{"formula": "Li5ErO4", "sg": "P2/c", "xc": "ML-DFT (r2SCAN)", "mh [m₀]": 2.3}